P-3m1 CaMg2Bi2(0001) on F-43m AlP(110), fit 2 | ML-r²SCAN+rVV10 with HSE06 band edges | valence offset (film less substrate) 1.8 eV